Estimates, from a fitted model

compound | ML-estimated lattice parameter a [Å]
NbTi4Y2Ge2 (I4/mmm, No. 139) = 4.768
Ru3Mg7 (Fm-3m, No. 225) = 7.25
ZnSc7Cl12 (R-3, No. 148) = 11.51
Ti3Mn2Sr3O12 (Ia-3d, No. 230) = 10.20
Nb10.2Cr2.8 (R-3m, No. 166) = 4.132
Pb3MnTa2O9 (P-3m1, No. 164) = 5.114
Si2Ag3Ge3P6 (I-43m, No. 217) = 9.46
Li0.83Ag0.17GaSe2 (I-42d) = 6.036
BaCsSe2 (P63/mmc, No. 194) = 5.457
CsCa0.98Tm0.02Br0.92I2.08 (Pm-3m, No. 221) = 6.114
Te5.94Se0.06IrBr3 (R-3c) = 15.39
nickel hexafluorosilicate (R-3, No. 148) = 5.155
SmNi4Sn2 (I4/mcm) = 7.54
LaCsTe2 (R-3m, No. 166) = 4.689
Be2Nb2Se7 (Fd-3m) = 9.23
HfLi4Ge2 (R-3m, No. 166) = 5.711
As4MgOs (F-43m) = 6.94
CuSm5S8 (I-43d, No. 220) = 9.77
Ti0.5Cr0.5B2 (P6/mmm, No. 191) = 3.090
LaBaO2 (P-3m1) = 4.006
NiTlNd (P-62m, No. 189) = 7.52
SnAlSrH (P3m1, No. 156) = 4.427
Eu0.41La0.59Pd3 (Pm-3m) = 4.283
YB4Os4 (I41/acd, No. 142) = 8.19
CuBa2I2O2 (I4/mmm, No. 139) = 4.317
Pd20Sn6Dy3 (Fm-3m, No. 225) = 7.49
YTaNi4 (F-43m) = 6.50
SrPPt2.71Pd0.29 (P4/nmm, No. 129) = 6.81
Sr5Eu8Zn3.3S0.7O21 (I4/m) = 8.18
Pb5In4Ba5 (P4nc, No. 104) = 6.73
Co3IrN (Pm-3m) = 3.696
Rh5Al9Er2 (I4/mmm, No. 139) = 7.33